Crystal, Space group, Case, Functional, Oxygen adsorption energy calculated with the RPBE functional [eV]
Co8Mn3Si5, No. 221, (110) face, ML-RPBE, -0.48